Surrogate-model predictions

Q: What does ML-r2SCAN+rVV10 give for monoclinic Te2O5 (10-1) on top of rhombohedral KTbS2 (0001)?
A: The interfacial work of separation is 0.5 J m⁻².

Q: What does ML-r2SCAN+rVV10 give for hexagonal Zr (10-10) on top of hcp Lu (0001)?
A: The interfacial work of separation is 3.1 J m⁻².

Q: What does ML-r2SCAN+rVV10 give for cubic Ca (111) on top of tetragonal NbTe4 (100)?
A: The interfacial work of separation is 2 J m⁻².

Task: estimate the ML-r2SCAN+rVV10 result for orthorhombic TiGe2 (111) on top of orthorhombic Ti3B4 (001).
Answer: interfacial work of separation 3.1 J m⁻²

Task: estimate the ML-r2SCAN+rVV10 result for zinc-blende ZnTe (110) on top of cubic BaZrO3 (100).
Answer: interfacial work of separation 0.5 J m⁻²

Task: estimate the ML-r2SCAN+rVV10 result for cubic ScPtSb (110) on top of cubic La2Hf2O7 (110).
Answer: interfacial work of separation 0.9 J m⁻²

Q: What does ML-r2SCAN+rVV10 give for monoclinic BaTi2O5 (001) on top of tetragonal Bi2O2Se (103)?
A: The interfacial work of separation is 0.5 J m⁻².

Q: What does ML-r2SCAN+rVV10 give for TiO2 (112) [I41/amd] on top of monoclinic Y2MoO6 (100)?
A: The interfacial work of separation is 1.5 J m⁻².

Q: What does ML-r2SCAN+rVV10 give for Pm-3m HoHg(110) on F-43m YNiSb(110) (remark: this method failed a lab check: work of separation)?
A: The interfacial work of separation is 2.1 J m⁻².

Task: estimate the ML-r2SCAN+rVV10 result for cubic TmAu (110) on top of β-PbF2 (111) (remark: this method failed a lab check: work of separation).
Answer: interfacial work of separation 1.6 J m⁻²

Task: estimate the ML-r2SCAN+rVV10 result for Pd (111) on a Ga2O3 (0001) (corundum structure) substrate (remark: this method failed a lab check: a work of adhesion's change between two substrates).
Answer: interfacial work of separation 1.4 J m⁻²

Q: What does ML-r2SCAN+rVV10 give for orthorhombic Pd3S (001) on top of TiSi2 (001) [Cmcm]?
A: The interfacial work of separation is 3.1 J m⁻².

Q: What does ML-r2SCAN+rVV10 give for monoclinic ZrTe3 (001) on top of monoclinic CoGe (110)?
A: The interfacial work of separation is 1.1 J m⁻².

Q: What does ML-r2SCAN+rVV10 give for I4/mcm Ta2Ni(110) on I-42d CuAlS2(101) (remark: this method failed a lab check: work of separation)?
A: The interfacial work of separation is 2.8 J m⁻².

Task: estimate the ML-r2SCAN+rVV10 result for P63/mmc V2GaC(0001) on Im-3m Mo(110).
Answer: interfacial work of separation 5.8 J m⁻²

Q: What does ML-r2SCAN+rVV10 give for rhombohedral MoB2 (10-14) on top of cubic ErSb (100)?
A: The interfacial work of separation is 1.8 J m⁻².

Task: estimate the ML-r2SCAN+rVV10 result for orthorhombic PtGe2 (010) on top of monoclinic MoO2 (100).
Answer: interfacial work of separation 1.1 J m⁻²

Task: estimate the ML-r2SCAN+rVV10 result for Pb(001) on Nb2O5(100) (B-type pentoxide structure) (remark: this method failed a lab check: a work of adhesion's change between two substrates).
Answer: interfacial work of separation 0.5 J m⁻²

Task: estimate the ML-r2SCAN+rVV10 result for D03 LaMg3 (110) on top of cubic ZrB12 (100).
Answer: interfacial work of separation 2.9 J m⁻²

Task: estimate the ML-r2SCAN+rVV10 result for Cmcm Nb2B3(010) on R-3m Ti5Al2C3(0001).
Answer: interfacial work of separation 4 J m⁻²

Q: What does ML-r2SCAN+rVV10 give for hexagonal V2AlC (0001) on top of CaCu5-type YCo5 (0001)?
A: The interfacial work of separation is 5.5 J m⁻².

Task: estimate the ML-r2SCAN+rVV10 result for P63/mmc Ti2GaC(0001) on R-3m PtCoO2(0001).
Answer: interfacial work of separation 7.3 J m⁻²

Q: What does ML-r2SCAN+rVV10 give for Hf (0001) on a W5Si3 (101) (W5Si3 structure) substrate (remark: this method has passed no lab check, and failed one on pairs that react)?
A: The interfacial work of separation is 4.5 J m⁻².

Q: What does ML-r2SCAN+rVV10 give for I4/mcm Mo5Ge3(110) on Pnma Pt3Ge2(100)?
A: The interfacial work of separation is 3.8 J m⁻².